# A fitted model's guesses for possibly hypothetical materials (not calculations)

When the (101) surface of magnesium iridium oxide (MgIr2O6) (P42/mnm, No. 136) is calculated with ML-BEEF-vdW, on RPBE's structures, the COOH adsorption energy (BEEF-vdW) is -1.35 eV.

We ran ML-BEEF-vdW, on RPBE's structures on the (010) surface of scandium gallium nitride (ScGa7N8) (Cm, No. 8) and found that its adsorption energy ΔE_H calculated with the BEEF-vdW functional is -0.36 eV.

When the (001) surface of Zr9Cr3W4 intermetallic (Pm, No. 6) is calculated with an ML model of the study of adsorption in HSE06+D4 (starting from r2SCAN's structures), the E_ads of CO (HSE06+D4) is -3.54 eV.

We ran ML-RPBE on the (0001) surface of Sc4TiIn2Te3 (R3m) and found that its Ead of N using RPBE is -1.59 eV.

When the (101) surface of Pd4CoGa intermetallic (C2/m, No. 12) is calculated with ML-DFT (r2SCAN), the DFT-r2SCAN CH3 adsorption energy is 0.61 eV.

When the (010) surface of cesium mercury aluminum sulfide (CsHg2AlS4) (I222, No. 23) is calculated with ML-DFT (r2SCAN), the E_ads(H) from r2SCAN is 1.05 eV.

When the (110) surface of aluminum tin telluride (Al2SnTe) (I-42d, No. 122) is calculated with ML-RPBE, the adsorption energy of COOH calculated with the RPBE functional is -0.65 eV.

When CaY8Sb7Te24 (0001) (R3m, No. 160) is calculated with ML-RPBE, the adsorption energy of COOH calculated with the RPBE functional is 0.18 eV.

When the (111) surface of Y3Fe9Co14Rh2 intermetallic (P4/mbm, No. 127) is calculated with an ML model of the study of adsorption in HSE06 (starting from r2SCAN+rVV10's structures), the energy of sulfur adsorption with the Heyd–Scuseria–Ernzerhof (HSE06) functional is -2.84 eV.

When Sc4GeMn3 (100) (I4/mmm, No. 139) is calculated with ML-RPBE, the Ead of N using RPBE is -2.46 eV.

We ran ML-DFT (r2SCAN) on the (30-1) surface of RaAg3O9 (P21/m) and found that its E_ads(S) from r2SCAN is -0.23 eV.

We ran ML-DFT (r2SCAN) on HfMgZnCu2Ni2Ag (010) (Cm, No. 8) and found that its DFT-r2SCAN CO adsorption energy is -1.91 eV.

When the (221) surface of Ti2NbPd9 (P4/mmm) is calculated with an ML model of the study of adsorption in HSE06 (starting from r2SCAN's structures), the energy of sulfur adsorption with the Heyd–Scuseria–Ernzerhof (HSE06) functional is -2.38 eV.

When the (012) surface of iron aluminum germanide (FeAl2Ge) (Pmma, No. 51) is calculated with an ML model of the study of adsorption in HSE06 (starting from r2SCAN+rVV10's structures), the E_ads of HCOO (HSE06) is -2.55 eV.

We ran ML-RPBE on the (100) surface of yttrium iron silicide (YFe10Si2) (Immm, No. 71) and found that its adsorption energy of CH3 calculated with the RPBE functional is 0.26 eV.

We ran ML-RPBE on the (0001) surface of plutonium lanthanum boride (Pu3La7B2) (R-3m, No. 166) and found that its Ead of O using RPBE is -2.76 eV.

When the (151) surface of Hf3Ni2Ir (Cmmm) is calculated with an ML model of the study of adsorption in HSE06+D4 (starting from r2SCAN's structures), the ΔE_ads of F (HSE06-D4) is -2.60 eV.

When the (101) surface of lanthanum nickel bismuth arsenide (LaNi2BiAs) (P4/nmm, No. 129) is calculated with an ML model of the study of adsorption in HSE06 (starting from r2SCAN's structures), the energy of hydrogen adsorption with the Heyd–Scuseria–Ernzerhof (HSE06) functional is -0.51 eV.

When the (100) surface of rubidium hafnium sulfide (RbHf2S4) (Cmmm, No. 65) is calculated with an ML model of the study of adsorption in HSE06+D4 (starting from r2SCAN's structures), the E_ads of CO (HSE06+D4) is -0.70 eV.

When the (11-1) surface of cesium cadmium oxide (Cs2Cd2O3) (C2/m, No. 12) is calculated with an ML model of the study of adsorption in HSE06+D4 (starting from r2SCAN+rVV10's structures), the E_ads of CO (HSE06+D4) is -1.10 eV.

When the (130) surface of PdCaIn intermetallic (Cmcm, No. 63) is calculated with an ML model of the study of adsorption in HSE06 (starting from r2SCAN's structures), the E_ads of CH3 (HSE06) is 0.75 eV.

We ran ML-RPBE on the (10-11) surface of LaFe2 intermetallic (P6/mmm, No. 191) and found that its Ead of H using RPBE is -0.55 eV.

We ran ML-RPBE on the (21-30) surface of potassium mercury phosphide (KHgP) (P63/mmc, No. 194) and found that its adsorption energy of CO calculated with the RPBE functional is -0.21 eV.

We ran an ML model of the study of adsorption in HSE06+D4 (starting from r2SCAN's structures) on the (231) surface of HfZr4C4 (I4/m) and found that its ΔE_ads of H (HSE06-D4) is -1.21 eV.

We ran ML-DFT (r2SCAN) on the (10-14) surface of Pt3Ga4 intermetallic (R-3m, No. 166) and found that its E_ads(O) from r2SCAN is 0.41 eV.

We ran ML-RPBE on the (210) surface of tantalum copper silicide (TaCuSi) (Pnma, No. 62) and found that its adsorption energy of OH calculated with the RPBE functional is -0.92 eV.

When the (001) surface of Lu3CuO5 (P21/m) is calculated with an ML model of the study of adsorption in HSE06 (starting from r2SCAN's structures), the E_ads of CO (HSE06) is -0.66 eV.

When the (10-10) surface of La2Au6Sn intermetallic (P-3m1, No. 164) is calculated with ML-RPBE, the Ead of C using RPBE is 3.80 eV.

We ran an ML model of the study of adsorption in HSE06+D4 (starting from r2SCAN's structures) on the (001) surface of Sc6Zn3Al (P21/m) and found that its ΔE_ads of O (HSE06-D4) is -3.59 eV.

We ran ML-DFT (r2SCAN) on the (100) surface of hafnium tin nitride (Hf7SnN8) (Fm-3m, No. 225) and found that its E_ads(H) from r2SCAN is -0.71 eV.

When the (001) surface of Sr2YAgS4 (P2/m) is calculated with ML-BEEF-vdW, on RPBE's structures, the CO adsorption energy (BEEF-vdW) is -0.45 eV.

We ran ML-RPBE on the (01-12) surface of U3Al25Tc12 (P-3m1) and found that its Ead of N using RPBE is -1.26 eV.